Estimates for ideal, clean interfaces

crystal & theory & remark & W$_{sep}$ [J/m^2] \\
\hline
monoclinic Ba$_3$As$_{14}$(010) with a rhombohedral RbHoSe$_2$(10$\bar{1}$1) overlayer & surrogate r²SCAN+rVV10 & - & 0.52 \\
hexagonal BaAgP(10$\bar{1}$0) with a tetragonal TaMoN(001) overlayer & surrogate r²SCAN+rVV10 & this method failed a lab check: work of separation & 0.77 \\
anti-ThCr2Si2-type La$_2$BiO$_2$(101) with an orthorhombic hafnium disilicide (021) overlayer & surrogate r²SCAN+rVV10 & - & 1.47 \\
monoclinic SrGa$_4$O$_7$(110) with a rhombohedral barium titanate (11$\bar{2}$0) overlayer & surrogate r²SCAN+rVV10 & - & 1.46 \\
Fd-3m LuRh2(100) on Pm-3m ZrIr3(100) & surrogate r²SCAN+rVV10 & - & 4.39 \\
R-3m PdCoO2(0001) on R-3m RbLaS2(10-14) & surrogate r²SCAN+rVV10 & this method failed a lab check: work of separation & 1.92 \\
cubic sodium bromide (100) with a cubic YPt$_3$(110) overlayer & surrogate r²SCAN+rVV10 & this method failed a lab check: work of separation & 0.69 \\
hexagonal YCu$_5$(0001) with a hexagonal Zr$_5$Al$_3$C(0001) overlayer & surrogate r²SCAN+rVV10 & - & 3.38 \\
Pm-3m TiRu(111) on Fm-3m CoSi2(110) & surrogate r²SCAN+rVV10 & - & 4.48 \\
tetragonal Ga$_2$AsP(100) [zincblende (110)] with a bcc tantalum(100) overlayer & surrogate r²SCAN+rVV10 & this method failed a lab check: work of separation & 3.44 \\
R-3m SrCN2(01-12) on P31c Si3N4(10-10) & surrogate r²SCAN+rVV10 & - & 1.9 \\
P63/mmc TiSe(10-10) on Fm-3m TiN(100) & surrogate r²SCAN+rVV10 & - & 0.7 \\
rhombohedral lanthanum aluminate (10$\bar{1}$4) with a monoclinic gallium(III) selenide (010) overlayer & surrogate r²SCAN+rVV10 & - & 0.84 \\
fcc palladium(111) with an orthorhombic nickel germanide (001) overlayer & surrogate r²SCAN+rVV10 & - & 3.42 \\
trigonal CaMg$_2$Bi$_2$(0001) with an AlB2-type yttrium disilicide (10$\bar{1}$0) overlayer & surrogate r²SCAN+rVV10 & this method failed a lab check: work of separation & 0.82 \\
fcc rhodium(100) with a β′-TaRu(101) overlayer & surrogate r²SCAN+rVV10 & - & 5.56 \\
calcium zirconate (001)/zinc(0001) interface & surrogate r²SCAN+rVV10 & this method failed a lab check: a work of adhesion's change between two substrates & 0.79 \\
anatase-type titanium dioxide (101)/CuPd(110) interface & surrogate r²SCAN+rVV10 & this method failed a lab check: a work of adhesion's change between two substrates & 0.95 \\
tantalum nitride (11$\bar{2}$0) (P$\bar{6}$2m) with a cubic ScPt$_3$(100) overlayer & surrogate r²SCAN+rVV10 & - & 2.92 \\
Fm-3m Co2FeAl(100) on I-42m Cu2CdSnS4(001) & surrogate r²SCAN+rVV10 & this method failed a lab check: work of separation & 2.38 \\
Fm-3m MgO(100) on I-43m Ca4Al6O13(100) & surrogate r²SCAN+rVV10 & - & 0.78 \\
tetragonal zirconium trialuminide (001) with a tetragonal ditungsten boride (211) overlayer & surrogate r²SCAN+rVV10 & - & 3.99 \\
cubic hafnium dodecaboride (100) with a cubic Cu$_3$Au(100) overlayer & surrogate r²SCAN+rVV10 & - & 3.85 \\
olivine-type calcium orthogermanate (101) with a tetragonal Ti$_5$Si$_4$(100) overlayer & surrogate r²SCAN+rVV10 & this method failed a lab check: work of separation & 1.83 \\
Fm-3m YN(100) on Pnnm RuSb2(101) & surrogate r²SCAN+rVV10 & - & 1.27 \\
ferroelectric orthorhombic hafnium oxide (110) with a bcc vanadium(110) overlayer & surrogate r²SCAN+rVV10 & this method failed a lab check: work of separation & 3.06 \\
orthorhombic Li$_2$PdO$_2$(011) with a rhombohedral calcium hexafluoroplatinate (01$\bar{1}$2) overlayer & surrogate r²SCAN+rVV10 & - & 0.81 \\
cubic zirconium dodecaboride (100) with a tetragonal HfSiS(001) overlayer & surrogate r²SCAN+rVV10 & - & 0.77 \\
cubic gallium arsenide (110) with a cubic cesium hexachloroplatinate (110) overlayer & surrogate r²SCAN+rVV10 & - & 0.25 \\
rhombohedral cesium dichloroiodide (01$\bar{1}$2) with a pyrite-type platinum diarsenide (110) overlayer & surrogate r²SCAN+rVV10 & - & 0.76 \\
tetragonal Sr$_3$Ti$_2$O$_7$(001) with a tetragonal Bi$_2$OS$_2$(001) overlayer & surrogate r²SCAN+rVV10 & - & 0.79 \\
lanthanum aluminate (11$\bar{2}$0)/scandium(0001) interface & surrogate r²SCAN+rVV10 & this method failed a lab check: a work of adhesion's change between two substrates & 2.49 \\